Values estimated by a neural network for known or invented materials (not first-principles results).

[ML-r2SCAN+rVV10] In2GeSe2 (space group R3m), (11-20) surface: E_surf = 0.72 J/m²
[ML-r2SCAN] tetragonal Fe1 S6 V3 (space group P4mm): bare plasma frequency ω_pl = 0.81 eV
[ML-PBEsol] cubic C1 Dy6 In2(1 1 0) surface (space group Fm-3m): work function = 3.18 eV
[ML-HSE06] orthorhombic Ag3 Li1 O2(0 1 0) surface (space group Ibam), from the bulk band edges: E_vac − E_VBM = 5.60 eV
[ML-r2SCAN] orthorhombic Ba9 Ca5 Sn10 Sr6 (space group Pbcn), 300 K: isotopically pure lattice thermal conductivity = 0.69 W m-1 K-1
[ML-r2SCAN] La2Be2As2Pt3O15 (space group P-1) (remark: without LO-TO splitting): highest Γ-point phonon frequency = 892 cm^-1
[ML-r2SCAN] orthorhombic K1 Ni3 Sn3(0 1 2) surface (space group Pmmn): work function = 3.56 eV
[ML-r2SCAN] Sc2AsS (space group R-3m): B_0 = 97 GPa